Surrogate-model predictions

Be_Zn with a neighbouring V_Zn in charge state -2 in ZnSe (zinc-blende) was studied in ML-estimated r2SCAN, where its migration barrier equals 1.46 eV.
Within ML-estimated HSE06, a vacancy of O next to interstitial Cu in alpha-BeO is found to have a reaction energy gain for v_O(-1) + Cu_i(-1) → v_O–Cu_i(-2) of 3.84 eV.
Within estimated HSE06, C replacing an O atom beside As at an O site in wurtzite ZnO (remark: shallow levels aren't counted) is found to have a transition level below conduction band (+1/0) of 0.98 eV.
A nearest-neighbor pair of a N_As substitution and Mn in place of one Ga atom in zinc-blende GaAs was studied in ML-estimated HSE06 (remark: shallow levels aren't counted), where its ε(0/-1) referenced to the valence band edge equals 0.35 eV.
Si at a site normally held by Hf adjacent to the Ni_Hf substitutional defect in HfSiO4 (I41/amd) was studied in ML-predicted HSE06 (remark: shallow levels aren't counted), where its -3/-4 level relative to the VBM equals 5.96 eV.
C atom at an interstitial site carrying total charge +4 in ZrO2 (P42/nmc) (tetragonal) was studied in surrogate HSE06, where its migration barrier equals 1.5 eV.
Within ML-HSE06, N on the Sb sublattice directly beside As at a site normally held by Ga in zinc-blende GaSb is found to have a binding energy of the 0 complex of 0.66 eV.
Na replacing an In atom next to Y on the In site in zinc-blende InP (F-43m) was studied in ML-HSE06 (remark: shallow levels aren't counted), where its transition level above valence band (-1/-2) equals 0.42 eV.
Within estimated HSE06, the Sn-on-Y substitution directly beside Li occupying one Y site in cubic Y2O3 (remark: shallow levels aren't counted) is found to have a transition level above valence band (+2/+1) of 0.6 eV.
Within estimated HSE06, the Ba_Mo-Si_Mo complex in bulk 2H-MoS2 is found to have an energy lowering upon pairing, Ba_Mo(0) + Si_Mo(-1) → Ba_Mo–Si_Mo(-1) of 1.52 eV.
The nearest-neighbour pair of Nb on the Hf sublattice and a single Ti atom replacing Hf in polar orthorhombic HfO2 was studied in estimated HSE06 (remark: shallow levels aren't counted), where its -1/-2 ionization level above the VBM equals 4.7 eV.
A Cu atom at an interstitial site beside substitutional F on the O sublattice in A-type La2O3 was studied in surrogate HSE06, where its binding energy for E_F pinned at mid-gap equals -0.03 eV.
Li on the Al sublattice adjacent to Sn at a site normally held by Al in α-Al2O3 was studied in surrogate HSE06, where its binding energy (positive if they attract) (Fermi level at the conduction band's bottom) equals -0.57 eV.
Within ML-estimated r2SCAN, interstitial Ag atoms [+1] in C (diamond-cubic) is found to have a rate-limiting migration barrier of 2.28 eV.
A complex of Nb in place of one Si atom and a missing N atom in β-Si3N4 was studied in estimated HSE06, where its pair binding energy (Nb_Si(+1) + v_N(+1) → Nb_Si–v_N(+2)) equals 0.49 eV.
The nearest-neighbour configuration of Pd at a site normally held by Si and the Zn_Si substitutional defect in diamond cubic Si (Fd-3m) was studied in surrogate HSE06 (remark: shallow levels aren't counted), where its ε(0/-1) above the valence band maximum equals 0.93 eV.
Sc(Si) diffusing via V(Si) [-1] in 3C-SiC was studied in estimated r2SCAN, where its activation energy for migration equals 4.44 eV.
Within ML-HSE06, diffusion of interstitial vanadium in bulk 2H-tungsten disulfide (3+ charge state) is found to have a migration barrier of 1.21 eV.
A La_Zn substitution paired with Zr in place of one Zn atom in InGaZnO4 (P2/m) (an ordered alloy) was studied in estimated HSE06, where its binding energy (positive if they attract) (La_Zn(+1) + Zr_Zn(+2) → La_Zn–Zr_Zn(+3)) equals -0.41 eV.
Within surrogate HSE06, a Cd atom occupying a Ga site next to a Nb_Ga substitution in β-Ga2O3 (remark: shallow levels aren't counted) is found to have a +2/+1 charge-state transition energy above the VBM of 0.26 eV.
Within ML-predicted r2SCAN, Sn interstitial [+2] in TiO2 (rutile) is found to have an activation energy for migration of 1.31 eV.
Within surrogate HSE06, Fe at an Al site paired with a vacancy on the Al site in wurtzite AlN (P63mc) is found to have a complex binding energy for total charge -2 of 0.4 eV.
Within surrogate HSE06, a N atom occupying an O site next to Ta at a Zr site in ZrSiO4 (I41/amd) is found to have a binding energy for N_O(-1) + Ta_Zr(+1) → N_O–Ta_Zr(0) of 0.87 eV.
A complex of S replacing a N atom and Sb substituting for Ga in wurtzite GaN was studied in ML-HSE06, where its charge-conserving binding energy for S_N(+1) + Sb_Ga(+2) → S_N–Sb_Ga(+3) equals -1.43 eV.